Please note that all values here are machine-learned estimates of the indicated method's results, not actual calculations or measurements. Some random noise has been added.

Evaluating the total binding energy (neutral cluster relative to all its separate neutral parts, positive if bound) for a vacancy whose nearest neighbours include two In and one Mg in silicon with surrogate HSE06 gives about 5.43 eV.
The surrogate r2SCAN functional places the segregation energy (negative when the best interface site is more stable than a site inside the semiconductor) for the Zn_i defect at the junction of Lu and Si(110) (remark: an idealized interface) at -2.28 eV.
For the interface between Pt(111) and Al2O3(0001) (corundum structure) containing Cl at a coverage of 0.77 ML (remark: not checked against measurements), the surrogate r2SCAN relaxed separation work (lower of the values for leaving the impurity on the film or on the substrate) is 0.7 J/m².
The predicted interfacial segregation energy (energy at the preferred interface site, taking the semiconductor interior as zero) for the ErAu/SiGe(110) heterointerface hosting one Al atom in an interstitial position (remark: an idealized interface), using surrogate r2SCAN, is about -4.04 eV.
The interfacial work of separation obtained with surrogate r2SCAN+rVV10 for Pd(001) deposited over 12.8 Cl atoms per square nanometre on tugarinovite-type MoO2(100) (remark: this method has passed no lab check, and failed one on pairs that react) is 2.0 J/m².
For Sb(0001) on Re-ended ReB2(0001) (rhenium diboride structure) with Cl at a coverage of 1.71 ML between them (remark: this method has passed no lab check, and failed one on pairs that react), the relaxed separation work (lower of the values for leaving the impurity on the film or on the substrate) at the surrogate r2SCAN+rVV10 level of theory is about 0.5 J/m².
